In place of calculations or measurements, all entries below give a machine-learned model's estimate of what the named method would yield. Some random noise has been added.

This section concerns In at a site normally held by Si directly beside substitutional Cd on the Ge site in SiGe, ordered as zinc blende (the real alloy is random), whose pair binding energy (neutral charge states, negative if unbound) in estimated HSE06 is about 0.5 eV.
With exchange and correlation described by estimated HSE06, the interstitial binding energy (relative to the existing neutral cluster and a distant neutral interstitial, positive if bound) for interstitial Sc attached to a dopant-vacancy complex of composition Bi4V in Si is about 0.83 eV.
The estimated HSE06 number for the binding energy (separated minus paired, all defects neutral) of Al occupying one Ge site paired with the Pd_Ge substitutional defect at nearest-neighbour distance in Ge (Fd-3m) is 0.2 eV.
Entry for Na at an interstitial site captured by a single Si vacancy in SiGe: estimated HSE06 binding energy (separated minus paired, all defects neutral) = 2.1 eV.
The estimated HSE06 total binding energy (energy released on assembling the neutral cluster from isolated neutral defects) for a cluster of one Te and two B substituted next to a vacancy in silicon is 4.1 eV.
Density functional theory with estimated HSE06 puts the capture energy (drop in energy on adding one neutral interstitial to the neutral cluster) for one B atom in an interstitial position attached to a complex of one vacancy and one In on adjoining lattice sites in germanium at about 4.71 eV.
With estimated HSE06, the binding energy (separated minus paired, all defects neutral) for a complex of one Na atom in an interstitial position and an extra Ti atom between lattice sites at nearest-neighbour separation in silicon is 1.0 eV.
Estimated HSE06 neutral-pair binding energy for an interstitial Mo atom next to a substitutional Br atom in silicon: 1.60 eV.
Next is Ru at an interstitial site adjacent to Al on the Si sublattice in SiGe, ordered as zinc blende (the real alloy is random), where estimated HSE06 puts the pair stabilization energy (energy saved by combining two neutral defects into a neutral complex) at 1.3 eV.
The estimated HSE06 data give the pair dissociation energy (energy needed to split the neutral pair into isolated neutral defects) for Ca occupying one Ge site paired with substitutional W at nearest-neighbour distance in germanium as 2.0 eV.
